Surrogate-model predictions

ML-predicted HSE06 gives Be_Hf-Sr_Hf in monoclinic hafnium dioxide in No. 14 a pair binding energy for Be_Hf^2- + Sr_Hf^2- -> (Be_Hf-Sr_Hf)^4- (energy cost of separating the pair) of -0.15 eV. ML-HSE06 gives Ni on Ga's site next to interstitial Ga in beta-Ga2O3 in C2/m a pair binding energy for Ni_Ga^- + Ga_i^3+ -> (Ni_Ga-Ga_i)^2+ (energy cost of separating the pair) of 2.04 eV. ML-predicted HSE06 predicts that K_C-P_C in 4H-carborundum in No. 186 has a pair binding energy for K_C^3+ + P_C^+ -> (K_C-P_C)^4+ (energy cost of separating the pair) of -0.84 eV. ML-HSE06 predicts that As_O-Si_Zr in monoclinic zirconium oxide has a pair binding energy for As_O^- + Si_Zr^0 -> (As_O-Si_Zr)^- (energy cost of separating the pair) of 1.57 eV. estimated HSE06 predicts that K_i-K_i in beta-trisilicon tetranitride in No. 176 has a pair binding energy for E_F at the CBM (energy cost of separating the pair) of 0.14 eV. estimated HSE06 gives Ca on Al's site next to interstitial N in wurtzite AlN in P63mc a pair binding energy for Ca_Al^0 + N_i^+ -> (Ca_Al-N_i)^+ (energy cost of separating the pair) of 1.24 eV. estimated HSE06 predicts that La_Zn-Zn_i in zinc monoxide has a pair binding energy for neutral pair from neutral constituents (energy cost of separating the pair) of -0.3 eV. ML-HSE06 gives Fe_B-Ga_N in c-boron nitride a pair binding energy for Fe_B^0 + Ga_N^- -> (Fe_B-Ga_N)^- (energy cost of separating the pair) of 1.86 eV. ML-HSE06 gives P_Si-Si_i in elemental silicon a pair binding energy for neutral pair from neutral constituents (energy cost of separating the pair) of 1.24 eV. ML-HSE06 predicts that Zn_Al-Cl_i in corundum (aluminium oxide) has a pair binding energy for Zn_Al^- + Cl_i^+ -> (Zn_Al-Cl_i)^0 (energy cost of separating the pair) of 0.96 eV.